Estimates for ideal, clean interfaces

Crystal & Theory & Work per unit area to separate the interface into two free surfaces [J/m^2] \\
\hline
P4/mmm CoPt(101) on P6222 NbSi2(10-11) & ML-predicted r2SCAN+rVV10 & 3.87 \\
SnSb2Te4(0001) with a ScCl3(0001) overlayer & ML-predicted r2SCAN+rVV10 & 0.15 \\